Ni5Ga3–InGaP2(001) interface / ML-r2SCAN with HSE06 band edges (remark: this method failed a lab check) / Ec − EF at the interface: 0.9 eV
Si1 Ti2 Tl1 in No. 194 / ML-GGA-PBEsol / estimated bandgap: 0.0 eV
Be1 Mg1 Te2 in No. 6, temperature: 300 / ML-r2SCAN+rVV10 / direction-averaged phonon thermal conductivity of the isotopically pure crystal at 300 K from the Boltzmann transport equation with r2SCAN: 14 W/m-K
Ti6FeZn in I4/mmm, (310) surface / ML-r²SCAN / H adsorption energy (r2SCAN): -1.2 eV
Al1 Ga4 La12 Pd9 in No. 25 / ML-r2SCAN, quasi-harmonic to first order / mean linear thermal expansion coefficient at 300 K from r2SCAN: 12 10⁻⁶/K
Gd4 Hf3 O12 in No. 2 / ML-PBE0 / electronic dielectric constant: 3.9
ML SnS/As(0001) interface / ML-r2SCAN+rVV10 with HSE06 band edges (remark: this method failed a lab check) / Ec − EF at the interface: 1.2 eV
Cs2TeO4 in P2/c / ML-HSE06, on the structure from r2SCAN / ion-clamped dielectric constant from the HSE06 hybrid functional: 2.6
(001)-oriented ordered CdGeAs0.5P1.5 surface in No. 5, from the bulk band edges / ML-r2SCAN+rVV10 / ionization potential (IP): 4.7 eV
Sc in the Ti matrix (T = 600 K) / ML-r²SCAN / Gibbs energy of GB segregation: -0.1 eV
(10-10)-oriented iron trichloride surface in No. 167, from the bulk band edges / ML-HSE / ionization potential (IP): 9.0 eV
(0001)-oriented Ga2 Sb1 Se2 surface in No. 194 / an ML model of the study of adsorption in HSE06 (starting from r2SCAN's structures) / adsorption energy E_ads of S at the HSE06 level: 1.5 eV
Ag6 In1 Ni12 Ru2 Zn9 in No. 2, Zn–Ag antisite pair, charge: 0 / ML-r²SCAN / antisite pair formation energy (nearby sites): -0.1 eV
As1 Fr1 Sr1 in No. 129 / ML-DD-r2SCANH with spin-orbit coupling / estimated bandgap: 1.8 eV
lithium hexafluororhodate(IV) in No. 136, neutral V_{F} defect, F-rich / ML-r²SCAN / defect formation energy: 2.9 eV
(100)-oriented B1 O2 Te1 Y1 surface in No. 36, from the bulk band edges / ML-HSE / ionization potential (IP): 4.7 eV
amorphous Al0.9Ge0.1O1.55 on InGaAs2 / ML-r2SCAN with hybrid band edges (remark: a learned potential made the glass; this method failed a lab check) / conduction band offset (insulator minus the semiconductor): 2.8 eV
Fm-3m YB12(110) on Pnma NdGaO3(100) / ML-r2SCAN+rVV10 with HSE06 band edges (remark: this method failed a lab check; 4f levels left out) / Ec − EF at the interface: 1.6 eV
Cl5 Ir1 O1 Rb2 in No. 63 / ML-r2SCAN+rVV10 / effective mass of holes: 6 m₀
B14 C3 Co7 Sc7 Ta5 W7 in No. 25 / ML-r²SCAN / estimated bandgap: 0.0 eV
Cr3Nb on amorphous HfSiO4 with 7 O/nm² between them / ML-r²SCAN (remark: a learned potential made the glass; this method failed a lab check) / effective metal work function: 4.7 eV
Al4 Ba1 Cu9 in No. 166 / ML-r²SCAN / modulus of rigidity: 39 GPa
amorphous Ge25S50Si25 / ML-r2SCAN with HSE06's shift (remark: a learned potential made the glass; this method failed a lab check) / estimated band gap energy by the Tauc method: 1.6 eV
amorphous Co73B24Mo3 / ML-r²SCAN (remark: a learned potential made the glass) / ΔEf: 0.0 eV per atom
GeCu2Be8Zn in R3m, (02-21) surface / ML-r²SCAN / surface energy γ: 1.7 J/m2
iron arsenide sulfide in No. 14, O_{S} defect, in the growth that favours it most / ML-r2SCAN with HSE06 band edges (remark: further charges may be stable) / formation energy with the Fermi level at midgap: 2.1 eV
Ba1 Co12 Ga11 Zr2 in No. 63, Ba–Ga antisite pair, charge: 0 / ML-r²SCAN / antisite pair formation energy (nearby sites): 3.8 eV
F6 Hf1 Ra1 in No. 148 / ML-r²SCAN / effective mass of holes: 9 m₀
dizinc pyrophosphate in No. 12 / ML-r²SCAN / average linear thermal expansion coefficient at 300 K: 7 10⁻⁶/K
CuZn2GaS4 in Cm, Ir on Zn's site / ML-DD-RSH-CAM (remark: further charges may be stable) / charge-state transition level (0/+) referenced to the VBM: 1.2 eV
Hf1 Ni1 Zr4 in No. 216 / ML-HSE / estimated bandgap: 0.0 eV
ordered Cs1.5Rb1.5CrF6 in No. 14 / ML-r2SCAN+U / average electron effective mass: 19 m₀